Estimates for ideal, clean interfaces

[estimated r2SCAN+rVV10] P63/mmc Ti2AlC(0001) deposited on Fd-3m Fe3O4(111): work of separation = 4.32 J/m²
[estimated r2SCAN+rVV10] Ibam V6Si5(010) on P-3m1 Sc2C(0001): work of separation = 3.43 J/m²
[estimated r2SCAN+rVV10] Fm-3m Al(110) deposited on P3121 GeO2(10-11) (remark: this method failed a lab check: work of separation): work of separation = 1.8 J/m²
[estimated r2SCAN+rVV10] I41/amd YSi2(101) on P4/mmm MnPt(110): work of separation = 3.08 J/m²
[estimated r2SCAN+rVV10] P63/mmc Hf2S(10-12) on P-31m Li2ZrF6(10-10) (remark: this method failed a lab check: work of separation): work of separation = 0.74 J/m²
[estimated r2SCAN+rVV10] Fm-3m LaSe(100) deposited on Fm-3m Th(111): work of separation = 1.32 J/m²
[estimated r2SCAN+rVV10] R-3m CsICl2(01-12) deposited on P63mc ZnO(10-10): work of separation = 0.48 J/m²
[estimated r2SCAN+rVV10] P63/mmc ScAl3C3(0001) deposited on P21/c SrBiO3(011): work of separation = 3.24 J/m²
[estimated r2SCAN+rVV10] P-6m2 NbN(10-11) on Fm-3m LaN(100) (remark: this method failed a lab check: work of separation): work of separation = 3.14 J/m²
[estimated r2SCAN+rVV10] Fm-3m InTe(110) deposited on Fddd TiGe2(010): work of separation = 1.27 J/m²
[estimated r2SCAN+rVV10] P-3m1 Sm2O2S(01-11) deposited on F-43m BP(110): work of separation = 0.91 J/m²
[estimated r2SCAN+rVV10] P63/mmc Li3P(0001) on P63mc CdSe(0001)A: work of separation = 1.14 J/m²